Estimated by a model fitted to DFT

Calculations on RuAl (110) deposited on W5Si3 (101) (W5Si3 structure) with ML-predicted r²SCAN+rVV10 (remark: this method has passed no lab check, and failed one on pairs that react) yield a reversible work per unit area to separate the interface into two free surfaces of 4.29 J/m2.

Calculations on a WC (10-10)/SrSnO3 (001) stack with ML-predicted r²SCAN+rVV10 (remark: this method failed a lab check: work of separation) yield a work per unit area to separate the interface into two free surfaces of 2.04 J/m2.

Calculations on a V (110)/Co2FeSi (110) stack with ML-predicted r²SCAN+rVV10 yield a work per unit area to separate the interface into two free surfaces of 5.37 J/m2.

With ML-predicted r²SCAN+rVV10, we obtain for Fm-3m Al(111) on C2 BaTi2O5(001) (remark: this method failed a lab check: work of separation) a work per unit area to separate the interface into two free surfaces of 0.28 J/m2.

With ML-predicted r²SCAN+rVV10, we obtain for a CaPtO3 (001)/CaTe (100) stack a work per unit area to separate the interface into two free surfaces of 1.08 J/m2.

Calculations on a SrNbO3 (010)/orthorhombic SrZrO3 (101) stack with ML-predicted r²SCAN+rVV10 (remark: this method failed a lab check: work of separation) yield a work per unit area to separate the interface into two free surfaces of 2.9 J/m2.

With ML-predicted r²SCAN+rVV10, we obtain for a bcc W (100)/NdMg2 (100) stack a work per unit area to separate the interface into two free surfaces of 3.51 J/m2.

With ML-predicted r²SCAN+rVV10, we obtain for Cu (111) deposited on Ta2Si (112) (CuAl2 structure) (remark: this method has passed no lab check, and failed one on pairs that react) a reversible work per unit area to separate the interface into two free surfaces of 3.53 J/m2.

With ML-predicted r²SCAN+rVV10, we obtain for a BaSrTi2O6 (110) [perovskite (100)]/KTaO3 (100) stack a work per unit area to separate the interface into two free surfaces of 1.19 J/m2.

Calculations on a MgAu (110)/YGe (001) stack with ML-predicted r²SCAN+rVV10 yield a work per unit area to separate the interface into two free surfaces of 1.62 J/m2.

With ML-predicted r²SCAN+rVV10, we obtain for a MgSb2O6 (100)/CaO (100) stack a work per unit area to separate the interface into two free surfaces of 0.66 J/m2.

Calculations on an AgCl (110)/CaZrO3 (100) stack with ML-predicted r²SCAN+rVV10 yield a work per unit area to separate the interface into two free surfaces of 1.24 J/m2.

With ML-predicted r²SCAN+rVV10, we obtain for a NbRu (110)/PtCoO2 (0001) stack a work per unit area to separate the interface into two free surfaces of 6.74 J/m2.

With ML-predicted r²SCAN+rVV10, we obtain for Ti(0001) on MoN(10−10) (δ-MoN structure) (remark: this method has passed no lab check, and failed one on pairs that react) a reversible work per unit area to separate the interface into two free surfaces of 4.96 J/m2.

With ML-predicted r²SCAN+rVV10, we obtain for P63/m Si3N4(0001) on P-3m1 ZrS2(0001) a work per unit area to separate the interface into two free surfaces of 0.44 J/m2.

With ML-predicted r²SCAN+rVV10, we obtain for Fd-3m PrMg2(110) on Pm-3m CsBr(100) (remark: this method failed a lab check: work of separation) a work per unit area to separate the interface into two free surfaces of 0.48 J/m2.

With ML-predicted r²SCAN+rVV10, we obtain for a LaH2 (110)/Pd3Sn (111) stack a work per unit area to separate the interface into two free surfaces of 1.88 J/m2.

With ML-predicted r²SCAN+rVV10, we obtain for I4/mcm Ta5Si3(110) on Fm-3m Ir(111) a work per unit area to separate the interface into two free surfaces of 5.35 J/m2.

Calculations on Ba(110) on Ta2Si(101) (CuAl2 structure) with ML-predicted r²SCAN+rVV10 (remark: this method has passed no lab check, and failed one on pairs that react) yield a reversible work per unit area to separate the interface into two free surfaces of 1.73 J/m2.

Calculations on a Nb4AlC3 (0001)/MgAl2O4 (111) stack with ML-predicted r²SCAN+rVV10 (remark: this method failed a lab check: work of separation) yield a work per unit area to separate the interface into two free surfaces of 2.45 J/m2.

Calculations on a TiAlN2 (001) [rock salt (100)]/Sr2NBr (10-14) stack with ML-predicted r²SCAN+rVV10 (remark: this method failed a lab check: work of separation) yield a work per unit area to separate the interface into two free surfaces of 1.19 J/m2.

Calculations on a RbF (100)/CuPN2 (101) stack with ML-predicted r²SCAN+rVV10 yield a work per unit area to separate the interface into two free surfaces of 0.69 J/m2.

With ML-predicted r²SCAN+rVV10, we obtain for a Hf5Si3 (10-10)/Rb2Se (110) stack (remark: this method failed a lab check: work of separation) a work per unit area to separate the interface into two free surfaces of 1.06 J/m2.

Calculations on TiN(001) on B-ended ReB2(0001) (rhenium diboride structure) with ML-predicted r²SCAN+rVV10 (remark: this method has passed no lab check, and failed one on pairs that react) yield a reversible work per unit area to separate the interface into two free surfaces of 1.91 J/m2.